Formula  Symmetry  Functional  Remark  Highest zone-center phonon [cm-1]
lead metastannate  No. 55  ML-DFT-r2SCAN  without LO-TO splitting  712
Al4SnMoSe2O16  No. 5  ML-DFT-r2SCAN  without LO-TO splitting  866
NiHfN2  No. 156  ML-DFT-r2SCAN  without LO-TO splitting  679
K2Li3I5  C2/m  ML-r2SCAN+rVV10  without LO-TO splitting  288
MnSe  P1  ML-DFT-r2SCAN  without LO-TO splitting  234
Li2Ba3Hg2Te4Se2  No. 2  ML-r2SCAN+rVV10  without LO-TO splitting  330
CaGdAl3SiO3P4  No. 186  ML-r2SCANh  without LO-TO splitting  833
Rb2Na3InO4  No. 84  ML-DFT-r2SCAN  without LO-TO splitting  552
Sb3O4I  No. 13  ML-DFT-r2SCAN  without LO-TO splitting  707
MnCr2WO8  No. 65  ML-r2SCAN+U  without LO-TO splitting  831
RbCr2OsO6  No. 182  ML-r2SCAN+U  without LO-TO splitting  717
C5H9NO5Rh  P-1  ML-DFT-r2SCAN  without LO-TO splitting  3402
AgYTe2  R3m  ML-r2SCAN+rVV10  without LO-TO splitting  179
SrMn2H3O7  P21/c  ML-r2SCAN+U  without LO-TO splitting  3509
Bi2Sb4Se3O18  No. 5  ML-r2SCAN+rVV10  without LO-TO splitting  854
USc5C5  No. 12  ML-DFT-r2SCAN  without LO-TO splitting  644
SrMoON2  No. 33  ML-r2SCANh  without LO-TO splitting  1032
Ca9MgTi4P2O23  P21  ML-DFT-r2SCAN  without LO-TO splitting  988
Sn2SeTe  No. 11  ML-r2SCAN+rVV10  without LO-TO splitting  168
Ag4MgGe2S7  No. 9  ML-DFT-r2SCAN  without LO-TO splitting  420
Se2WO6  No. 136  ML-PBEsol+U  without LO-TO splitting  919
RbNaTiO3  No. 15  ML-DFT-r2SCAN  without LO-TO splitting  798
Mn3Pt9Ag  No. 194  ML-DFT-r2SCAN  without LO-TO splitting  232
La5GaTe8  No. 82  ML-r2SCAN+rVV10  without LO-TO splitting  144
magnesium molybdate  No. 5  ML-r2SCAN+U  without LO-TO splitting  961
Sc7In24AlS48  R3  ML-DFT-r2SCAN  without LO-TO splitting  373
AgSbSeO6  No. 163  ML-DFT-r2SCAN  without LO-TO splitting  682
CaMg2Al2N4  No. 8  ML-r2SCANh  without LO-TO splitting  801
Tm2HfO5  No. 62  ML-r2SCANh  without LO-TO splitting  769
Y2MnZrS6  P21/c  ML-DFT-r2SCAN  without LO-TO splitting  350
Nd3TaO7  C2221  ML-DFT-r2SCAN  without LO-TO splitting  852
TlGaF6  No. 148  ML-DFT-r2SCAN  without LO-TO splitting  583